ML estimates for possibly hypothetical materials

Task: estimate the ML-HSE06, on the structure from r²SCAN+U result for Ta₂Cr₄O₉ in P3̄c1, no. 165.
Answer: high-frequency dielectric constant 5.84

Task: estimate the ML-r²SCAN+rVV10 result for melt-quenched amorphous In₀.₅₈Sn₀.₂₉Si₀.₁₃O₁.₇₁ (remark: a learned potential made the glass).
Answer: E 107 GPa

Q: What does ML-r²SCAN+rVV10 give for tetragonal magnesium fluoride (101)/rhombohedral RbErS₂(101̄4), fit 3 (remark: this method failed a lab check)?
A: The work of separation is 0.56 J m⁻².

Q: What does ML-DFT-r2SCAN give for Pr₆Nd₄Mo₅O₃₀ in P321, no. 150?
A: The compression modulus is 125 GPa.